Output of a DFT surrogate for materials that may not exist:

the β-In₀.₂₅Al₀.₇₅GaO₃–β-Ga₁.₅Al₀.₅O₃ heterointerface, pseudomorphic on β-AlGaO₃(010) was studied in an ML model of a dielectric-dependent hybrid with spin–orbit coupling (remark: this method failed a lab check), where its conduction band offset Ec(β-Al₀.₅Ga₁.₅O₃) − Ec(β-Al₀.₇₅In₀.₂₅GaO₃) equals 0.02 eV.
Within an ML model of a dielectric-dependent hybrid with spin–orbit coupling, Ba0.5Sr0.5HfO3/BaZrO3 on La0.5Bi0.5In0.5Y0.5O3(001) (remark: this method failed a lab check) is found to have a conduction band offset Ec(BaZrO₃) − Ec(Ba₀.₅Sr₀.₅HfO₃) of -0.71 eV.